Estimated by a model fitted to DFT

At the ML-HSE06 level, a complex of Re substituting for Ga and Mn on the Ga sublattice at nearest-neighbour separation in β-Ga2O3 shows a binding energy (positive if they attract) (between neutral defects) of 1.5 eV.